compound	space group	system	theory	remark	result
Mg2InSbN4	Pmn21, No. 31	-	ML-r2SCAN	-	mean lattice thermal conductivity with one isotope of each element at 300 K by the Boltzmann equation in r2SCAN 51 W/(m K)
rhombohedral GeTe(11-20)/cubic AlSb(110) interface	-	-	ML-r²SCAN+rVV10 with HSE06 band edges	-	valence offset (film less substrate) 0.39 eV
Ge7Si9	Pm, No. 6	antimony atom occupying a germanium lattice site (SbGe)	ML-HSE06	further charges may be stable	transition level above valence band (+1/0) 0.96 eV
ZrTi3Cu2	P4mm, No. 99	(113) face	ML-r2SCAN	-	adsorption energy of H by r2SCAN -1.22 eV
Zr3Re3Ge2B	P-62m	(20-21) surface	ML-r2SCAN	-	surface energy 2.42 J/m²
Ca3Y3In6Pt4	P4/nmm, No. 129	-	ML-r2SCAN	-	bulk modulus 71 GPa
Bi2TeSe2	P-3m1	Te and Bi on each other's sites, charge: 0	ML-r2SCAN	-	energy to exchange two nearby atoms 1.87 eV
Hf5Sn3 on Si(111)	-	-	ML-r²SCAN with HSE06 band edges	this method failed a lab check	electron barrier 0.40 eV
CuPd(110)–rock salt-type NaF(001) interface	-	-	ML-r²SCAN+rVV10	this method failed a lab check	work of separation 0.46 J/m²
Lu2Ti4O11	C2/c, No. 15	hafnium atom occupying a lutetium lattice site (HfLu), in the growth that favours it most	ML-r²SCAN with HSE06 band edges	further charges may be stable	formation energy with Fermi level in mid gap -1.41 eV
In0.0625Ga0.9375N/In0.125Al0.875N on Al0.25Ga0.75N(0001)	-	-	ML-HSE06 + SOC	this method failed a lab check	hole barrier from the first layer into the second 0.55 eV
La2(CN2)Se2	C2/m, No. 12	-	ML-r2SCAN	-	estimated band gap 2.82 eV